Estimates, from a fitted model

For each compound: ML-estimated band-gap energy [eV]; ML-estimated bulk modulus K [gigapascals]; ML-estimated volume per atom [Å³]
GaAs0.8Sb0.2: 1.0 70 23.8
As2SrO3.8C0.2: 3.8 39.9 16.26
ZnAl0.97In0.03SbSe: 1.7 59 25.9
WSe1.4S0.6: 1.7 55 19.58
Ca0.39Zn0.61O: 4.0 109 12.89
BiZn6B3S12: 2.3 47.2 19.67
Cd2.76Zn0.24Sb2: 0.35 45.5 28.1
Bi2NiSrO5: 2.0 68 14.93